Formula, Symmetry, Method, Result
(010)-oriented ordered Mg0.5Zn0.5S surface, Pna2_1, ML-r2SCAN+rVV10, surface energy 0.7 J/m²
C10Na9ClN2O4, P21/c, ML-r2SCAN+rVV10, mean electron effective mass 3 electron masses
NaBa2(SO4)2(OH), P3_121, ML-r2SCAN meta-GGA, estimated band gap 5.9 eV
gold indium telluride (AuIn2Te), Pmn2_1, ML-r2SCAN meta-GGA, plasma frequency 3.9 eV